Approximate values from a learned model.

## glassy (In₂O₃)₀.₄₈₄(SnO₂)₀.₄₃₈(Ga₂O₃)₀.₀₇₈
ML-DFT (r2SCAN) results
remark: a learned potential made the glass
static dielectric constant: 15.4

## Tl(0001) on top of orthorhombic perovskite-type SrHfO₃(001)
ML-r2SCAN+rVV10 with HSE06 band edges results
electron barrier: 2.03 eV